# Neural-network predictions for possibly hypothetical materials

monoclinic La6Bi2Sb3Se(11-2) surface (space group C2/m) was studied in ML-r2SCAN+rVV10, where its surface formation energy equals 0.69 J/m².